Surrogate-model predictions

## MgSiAs2(100) [I-42d]/SnS(100) [Pnma] interface
ML-r²SCAN+rVV10 results
work of separation W_sep: 0.48 J/m2

## Ta2Ni(101) [I4/mcm]/YB2(10-11) [P6/mmm] interface
ML-r²SCAN+rVV10 results
work of separation W_sep: 4.09 J/m2

## Cd(0001)/rutile-structured MgF2(101)
ML-r²SCAN+rVV10 results
remark: this method failed a lab check: a work of adhesion's change between two substrates
work of separation W_sep: 0.3 J/m2

## In(001) [I4/mmm]/SrHfO3(001) [Pnma] interface
ML-r²SCAN+rVV10 results
remark: this method failed a lab check: work of separation
work of separation W_sep: 0.66 J/m2